Properties predicted by machine learning (not calculations)

ML-r²SCAN run on AlBaZn (023) surface (space group Cmcm) finished: E_ads of CH3 (r2SCAN) = 0.26 eV
ML-r2SCAN+rVV10 run on Pb(111)/ML BiOCl junction finished: work of adhesion W_adh for rigid separation = 0.29 J/m2
ML-r2SCAN+rVV10 run on non-crystalline Ge-Se-Te (31 at.% Se and 28 at.% Te, balance Ge) (remark: a learned potential made the glass) finished: Young's modulus E = 23.5 GPa
ML-r2SCAN+rVV10 run on BiI12Ni3Sc11 (space group R-3m) finished: E_form = -1.14 eV/atom
ML-HSE06 with spin–orbit coupling run on Sn0.09375Ge0.90625/Sn0.0625Ge0.9375 heterojunction, coherently strained to (001)-oriented Ge (remark: this method failed a lab check) finished: band offset CBM(Ge0.9375Sn0.0625) − CBM(Ge0.90625Sn0.09375) = 0.02 eV
ML-r2SCAN+rVV10 run on Fm-3m NaCl(100) on Cmcm HfSi2(010) (remark: this method failed a lab check) finished: work of separation per unit area = 0.74 J/m2
ML-HSE run on ClO3SmTi (201) surface (space group C2/m), from the bulk band edges (remark: 4f levels left out) finished: valence band maximum below the vacuum level = 8.15 eV
ML-r2SCAN+D3 run on amorphous Te18Sb6Si76 (remark: a learned potential made the glass) finished: E_form = -0.11 eV/atom